- Zr4ZnC2Se [P-6m2]: ML-DFT (r2SCAN) minimum unscreened plasma energy over polarizations 1.69 eV